Neural-network predictions for known or invented materials:

KGeAs (P6₃mc, No. 186) | ML-r²SCAN | rigidity modulus: 25 GPa
GaLaSi (Fmm2, No. 42) | ML-r²SCAN | rigidity modulus: 58 GPa
C₄H₆ON₂S₂ (P-1, No. 2) | ML-r²SCAN+rVV10 | rigidity modulus: 6 GPa
AlBiBa₂O₆ (Fm-3m, No. 225) | ML-r²SCAN+rVV10 | rigidity modulus: 96 GPa
Cu₄Au₄Li₂GeSb₃ (Cmm2, No. 35) | ML-r²SCAN+rVV10 | rigidity modulus: 28 GPa
Al₁₀Hf₁₀CeSi₂ (P1, No. 1) | ML-r²SCAN | rigidity modulus: 82 GPa
In₃MnBa₁₂P₂ (Pnma, No. 62) | ML-r²SCAN | rigidity modulus: 10 GPa
In₃AuNi (P3m1, No. 156) | ML-r²SCAN+rVV10 | rigidity modulus: 40 GPa
CaAc2H8 (Immm) | ML-r²SCAN | rigidity modulus: 37 GPa
ZrSc₂F₃Si₄ (P-4m2, No. 115) | ML-r²SCAN | rigidity modulus: 51 GPa
Cd₂SeS (Pna2₁, No. 33) | ML-r²SCAN | rigidity modulus: 16 GPa
RuNi₂Mg₄O₈ (Pmmn, No. 59) | ML-r²SCAN+U | rigidity modulus: 98 GPa
W₄Cr₃KN₈ (Cmcm, No. 63) | ML-r²SCAN | rigidity modulus: 100 GPa
AgSbN₂ (I-42d, No. 122) | ML-r²SCAN | rigidity modulus: 35 GPa
As₆Si₄Se₂₅ (I-4, No. 82) | ML-r²SCAN+rVV10 | rigidity modulus: 8 GPa
Ag₅Ti₈ (I-43m, No. 217) | ML-r²SCAN | rigidity modulus: 41 GPa